Surrogate-model predictions for real and hypothetical materials

[ML-r2SCAN] neodymium rhodium selenide (NdRhSe) (Pnma): formation enthalpy = -1.36 eV atom⁻¹
[ML-r2SCAN] potassium vanadium oxide (KV2O4) (C2/c): modulus of rigidity = 34.3 GPa